Estimates, from a fitted model

Columns: ML-estimated in-plane lattice constant [Å]; ML-estimated T_m [K]
YMn₄Cr₂Ge₆ (P6/mmm): 5.264 1438
K₄Rb₂Zn₂O₅ (P4₂/mnm): 6.61 1038
ordered Ti₀.₅Hf₀.₅F₃ (Fm-3m): 7.65 1588
MoCoSb (F-43m): 6.268 1495
YB₂Pd₂Ge (I4/mmm): 4.417 1707
Cu₀.₃Pd₀.₇ (Fm-3m): 3.772 1468
K₂SrTa₆Cl₁₈ (R-3): 10.05 912
Ba₂S₆ScTa (Fm-3m): 9.76 1936
MgCrAu (P6₃/mmc): 4.333 1344
KNdO₂ (R-3m): 3.604 2127
B₂Ir (P6/mmm): 3.302 1745
NiPd₀.₀₆Re₀.₉₄ (P6₃/mmc): 2.677 2032
LuPt₆Sn₆ (P6/mmm): 5.919 1555
EuGa₆ (Pm-3m): 4.922 859
CaHOBr (P6₃mc): 3.971 966
Ru₂SnC (P6₃/mmc): 3.531 1686